Estimates, from a fitted model

# ML-estimated incompressibility [GPa]; ML-estimated Debye temperature [K]; ML-estimated formation enthalpy [eV/atom]; ML-estimated fusion temperature [K]
HfSnCl6: 20 170 -1.7 660
V3Mn2Ga6: 120 385 -0.24 1274
HgTe0.9S0.1: 47 135 -0.16 895
FeNd2O4: 140 391 -3.1 2010
Hg6Cl3S2: 24 114 -0.45 609
LuPb2O4: 58 224 -2.1 1393
SmNi4P12: 140 531 -0.52 1382
Yb4Au23Ni6: 140 185 -0.31 1346